Estimates, from a fitted model

Columns: ML-estimated elastic stiffness constant C44 [GPa]; ML-estimated linear thermal expansivity [10⁻⁶/K]
P3 Zr1: 56, 9.4
Ru₀.₇₅Au₀.₂₅: 130, 8.3
Au₂O (gold(I) oxide) (Pn3̄m): 7.6, 2.3
K0.8Ag0.2TaO3: 69, 7.5
K5 O19: 3.81, 37.3
Y₂Te₃ (yttrium(III) telluride): 25.0, 12.0
Ir1 Mg12 O20 Pd4: 82, 8.9
O3 Re1 Sr1: 75, 8.7
ZrSi6: 75, 8.1
Zn₀.₈₉Ca₀.₁₁S: 26.6, 8.0
La1 Sn2: 33.3, 15.2
Fe₂.₃₂₅Co₀.₆Ca₀.₀₈₁Ni₀.₀₆₉In₁.₉Si₃O₁₂: 67, 6.9
B2 N1 Pd2 Y1: 62, 9.0
Rb2SeBr6: 9.4, 40.7
KRbBr2 (Fm-3m): 4.39, 38.4
Al2 Cu2 O6 Sr1: 27.4, 7.6